## amorphous Mo63B32W5
ML-r2SCAN results
remark: a learned potential made the glass
formation energy per atom: -0.01 eV atom⁻¹

## Mo in #229, single antimony impurity atom
ML-r2SCAN results
solution enthalpy referenced to the pure solute element: 0.73 eV

## Lu4Ni2Bi3Au3O19 in #204
ML-r2SCAN results
predicted electronic band gap: 0.00 eV

## a-Zr0.57Mg0.43O1.57
ML-r2SCAN with HSE06's shift results
remark: a learned potential made the glass; this method failed a lab check
predicted Tauc bandgap Eg: 5.29 eV